- orthorhombic magnesium tantalum nitride (Mg2TaN3) [Cmc21], neutral missing N atom, N-rich limit: ML-r2SCAN meta-GGA change in total magnetization 1.0 μ_B
- tetragonal hafnium zirconium technetium nitride (Hf3Zr3TcN3) [P4/mbm]: ML-r2SCAN meta-GGA N(E_F) with SOC 0.40 per eV per atom
- rhombohedral Na6PdPb2 intermetallic [R-3m]: ML-r2SCAN meta-GGA interband imaginary permittivity ε″ at 0.75 eV 19
- hexagonal PdRh6Sn4 intermetallic [P-6m2]: ML-r2SCAN meta-GGA daylight transmission at 10 nm thickness 25 %